{"formula": "VZn2N3", "sg": "#36", "case": "interstitial In atom (In_i)", "xc": "ML-r2SCAN with HSE06 band edges", "remark": "further charges may be stable", "(+1/0) charge transition level above the VBM [eV]": 2.23}
{"formula": "ScSr6P2N4O4F5", "sg": "#2", "xc": "ML-HSE06 hybrid DFT", "estimated energy band gap [eV]": 4.66}